# Machine-learning estimates

- GaP(100)/cubic HfO2(111): ML-r2SCAN+rVV10 (remark: this method failed a lab check) work per unit area to separate the interface into two free surfaces 0.83 J/m2
- Y16Mo15SbO48 (space group P1): ML-r2SCAN+U+rVV10 bulk modulus 171 GPa